Surrogate-model predictions

* bulk hexagonal BN, substitutional Mg on the B site and I occupying one N site side by side: surrogate HSE06 energy lowering upon pairing, I_N(+2) + Mg_B(0) → I_N–Mg_B(+2) 2.32 eV
* w-AlN, complex of the Fe-on-Al substitution and a single O atom replacing N at nearest-neighbour separation: ML-estimated HSE06 binding energy (positive if they attract) (between neutral defects) 3.11 eV
* ZB GaAs, one I atom in place of a host As atom immediately neighbouring an interstitial Mn atom: ML-estimated HSE06 binding energy associated with I_As(+2) + Mn_i(0) → I_As–Mn_i(+2) 0.11 eV
* 3C-SiC [F-43m], interstitial Cu atom in the first coordination shell of Be occupying one Si site: ML-HSE06 binding energy when E_F lies at the conduction band's bottom 2.29 eV
* Hf0.5Zr0.5O2 in hafnia's polar orthorhombic form, with Hf and Zr in alternate (001) planes, Li_Zr-Na_Zr pair: ML-HSE06 binding energy (positive if they attract) (Li_Zr(0) + Na_Zr(0) → Li_Zr–Na_Zr(0)) 1.5 eV
* polar orthorhombic HfO2 [Pca21], interstitial Cu next to interstitial Na: ML-predicted HSE06 complex binding energy, Cu_i(-3) + Na_i(-1) → Cu_i–Na_i(-4) 0.39 eV
* zinc-blende InP [F-43m], As substituting for In next to Na replacing an In atom: ML-estimated HSE06 neutral complex dissociation energy 2.35 eV
* anatase TiO2, Ge_Ti substitutional defect paired with In substituting for Ti at nearest-neighbour distance: ML-predicted HSE06 pair binding energy at total charge +1 0.18 eV